compound & symmetry & system & theory & migration barrier [eV] \\
\hline
cubic Gd$_3$Sc$_5$S$_{12}$ & Ia-3d, No. 230 & migration of the S vacancy, ion charge: -2, path: the easiest & ML-r²SCAN on a learned potential's paths & 0.84 \\